Crystal  Method  Remark  Valence band offset ΔEv (positive if lower in the second layer) [eV]
InAlP (37.5% In)–AlGaAs (81.25% Al) heterointerface, (001) orientation, at the in-plane lattice constant of GaAs  ML-HSE06+SOC  this method failed a lab check  -0.36
AlGaP (25% Al)–InAlAs (81.25% In) heterointerface, (001) orientation, at the in-plane lattice constant of GaAs  ML-HSE06+SOC  this method failed a lab check  -0.60
InGaAs (93.75% In)–In0.3125Al0.6875As0.5Sb0.5 heterointerface, (001) orientation, at the in-plane lattice constant of GaSb  ML-HSE06+SOC  this method failed a lab check  -0.07
Ge–ZnSeTe (18.75% Te) heterointerface, (110) orientation, at the in-plane lattice constant of GaAs  ML-HSE06+SOC  this method failed a lab check  1.20
Ge0.9375Sn0.0625/GaAs on In0.6875Ga0.3125As(001)  ML-HSE06+SOC  this method failed a lab check  0.47
In0.3125Ga0.6875As0.25Sb0.75–In0.125Al0.75Ga0.125As0.6875Sb0.3125 heterointerface, (001) orientation, at the in-plane lattice constant of InAs  ML-HSE06+SOC  this method failed a lab check  0.48
Hg0.625Zn0.3125Mg0.0625Te–CdSe heterointerface, (001) orientation, at the in-plane lattice constant of CdTe  ML-HSE06+SOC  this method failed a lab check  0.71
In0.375Al0.0625Ga0.5625As/Al0.1875Ga0.8125As on GaAs(110)  ML-HSE06+SOC  this method failed a lab check  0.26
InAlN (6.25% In)–In0.125Al0.4375Ga0.4375N heterointerface, (0001) orientation, at the in-plane lattice constant of Al0.0625Ga0.9375N  ML-HSE06+SOC  this method failed a lab check  -0.41
AlGaSb (12.5% Al)–InGaSb (62.5% In) heterointerface, (001) orientation, at the in-plane lattice constant of In0.125Al0.875Sb  ML-HSE06+SOC  this method failed a lab check  -0.13
Si–SiGe (90.625% Ge) heterointerface, (110) orientation, at the in-plane lattice constant of Ge  ML-HSE06+SOC  this method failed a lab check  -0.51
AlAs0.875Sb0.125/Al0.9375Ga0.0625As on Ge(110)  ML-HSE06+SOC  this method failed a lab check  0.28
Al0.125Ga0.875As/GaAs on Zn0.5625Mg0.4375Se(001)  ML-HSE06+SOC  this method failed a lab check  -0.07
AlAs0.9375Sb0.0625/Al0.5Ga0.5As0.5P0.5 on GaP(110)  ML-HSE06+SOC  this method failed a lab check  0.25
InAsP (37.5% P)–CdMgS (81.25% Cd) heterointerface, (110) orientation, at the in-plane lattice constant of InAs0.3125P0.6875  ML-HSE06+SOC  this method failed a lab check  1.39
GaAsP (6.25% P)–GaAsP (12.5% P) heterointerface, (110) orientation, at the in-plane lattice constant of MgS0.875Se0.125  ML-HSE06+SOC  this method failed a lab check  0.03
AlAsSb (31.25% Sb)–GaSb heterointerface, (001) orientation, at the in-plane lattice constant of AlAs0.375Sb0.625  ML-HSE06+SOC  this method failed a lab check  -0.85
InAlAs (87.5% In)–InAlAs (6.25% In) heterointerface, (001) orientation, at the in-plane lattice constant of AlAs  ML-HSE06+SOC  this method failed a lab check  0.71
Al0.1875Ga0.8125As0.4375P0.5625–Al0.75Ga0.25As0.6875Sb0.3125 heterointerface, (110) orientation, at the in-plane lattice constant of GaAs  ML-HSE06+SOC  this method failed a lab check  -0.47
CdMgTe (37.5% Cd)–HgCdTe (37.5% Hg) heterointerface, (110) orientation, at the in-plane lattice constant of CdTe  ML-HSE06+SOC  this method failed a lab check  -0.60
In0.125Al0.3125Ga0.5625N–Mg0.125Cd0.0625Zn0.8125O heterointerface, (0001) orientation, at the in-plane lattice constant of GaN  ML-HSE06+SOC  this method failed a lab check  -0.10
InAlAs (31.25% In)–MgSe heterointerface, (110) orientation, at the in-plane lattice constant of Al0.875Ga0.125P0.6875Sb0.3125  ML-HSE06+SOC  this method failed a lab check  1.66
AlGaAs (56.25% Al)–InGaAs (43.75% In) heterointerface, (001) orientation, at the in-plane lattice constant of InP  ML-HSE06+SOC  this method failed a lab check  -0.16
GaAs–Hg0.1875Zn0.8125S0.0625Te0.9375 heterointerface, (001) orientation, at the in-plane lattice constant of ZnTe  ML-HSE06+SOC  this method failed a lab check  0.25
Zn0.6875Cd0.3125S0.125Se0.875–InAlSb (6.25% In) heterointerface, (110) orientation, at the in-plane lattice constant of Ge  ML-HSE06+SOC  this method failed a lab check  -1.72
InGaP (75% In)–InP heterointerface, (110) orientation, at the in-plane lattice constant of In0.3125Al0.6875P  ML-HSE06+SOC  this method failed a lab check  -0.11
AlAsP (56.25% P)–Ge heterointerface, (001) orientation, at the in-plane lattice constant of GaAs  ML-HSE06+SOC  this method failed a lab check  -1.41
GaAs/In0.3125Al0.625Ga0.0625As on InP(001)  ML-HSE06+SOC  this method failed a lab check  0.45
Si0.375Ge0.59375Sn0.03125–AlAsP (62.5% P) heterointerface, (110) orientation, at the in-plane lattice constant of Ge  ML-HSE06+SOC  this method failed a lab check  1.17
In0.4375Ga0.5625P0.1875Sb0.8125–In0.0625Al0.4375Ga0.5Sb heterointerface, (110) orientation, at the in-plane lattice constant of AlAs0.4375Sb0.5625  ML-HSE06+SOC  this method failed a lab check  0.09
AlAs–Zn0.375Cd0.25Mg0.375Se0.9375Te0.0625 heterointerface, (110) orientation, at the in-plane lattice constant of GaP  ML-HSE06+SOC  this method failed a lab check  0.49
Ge/Hg0.1875Zn0.8125S0.75Te0.25 on GaAs(001)  ML-HSE06+SOC  this method failed a lab check  1.12